ML estimates for real and hypothetical materials (not first-principles results).

Calculations on Sr2Os2In in P4/mbm, tetragonal with ML-DFT-PBEsol yield an incompressibility of 66 GPa.
With ML-DFT (r2SCAN), we obtain for AgTaSi2O7 in P4bm, tetragonal an incompressibility of 132 GPa.